Estimates for ideal, clean interfaces

Crystal	Functional	Remark	W_sep [J/m^2]
cubic aluminum arsenide (110)/tetragonal AgIn5Se8(001) stack	ML-estimated r²SCAN+rVV10	-	0.27
B2 PrHg(110)/half-Heusler ThNiSn(110) stack	ML-estimated r²SCAN+rVV10	this method failed a lab check: work of separation	1.99
monoclinic copper germanium sulfide (010)/bixbyite dysprosium oxide (110) stack	ML-estimated r²SCAN+rVV10	-	1.23
tetragonal indium bismuthide (001)/hexagonal titanium monoselenide (10-10) stack	ML-estimated r²SCAN+rVV10	-	0.46